Estimates, from a fitted model

Columns: ML-estimated fundamental band gap [eV]; ML-estimated Young's modulus [GPa]
H24Br2ON8 5.60 23
Cu2CdGeSe2Te2 1.01 56
CaP3O9 8.03 71
GdP2BiO8 (I41/amd) 5.23 120
RbGdSe4 1.66 43
Rb2PbI3F3 1.95 19
ZnS0.55O0.45 (P63mc, hexagonal) 2.99 100
K2ZnSe0.03S1.97 3.79 33
KV2I2.85Br0.15O13 2.30 49
MgSnAs0.6P1.4 1.70 69
LaMg3P3 1.12 100
CuMg0.94Cd0.06O2 1.77 200
HfCr2S8N14O2 2.29 28
Li1.2Cu0.8ZnEuS4 1.64 66
Rb2EuGa2Te5 1.43 26
Cu2Sn0.23Ge0.77S3 1.52 80